Neural-network predictions for known or invented materials (not calculations)

crystal & symmetry & system & functional & surface energy [J/m²] \\
\hline
MgSrI4 & P2/m, no. 10 & (001) slab & ML-r²SCAN+rVV10 & 0.1 \\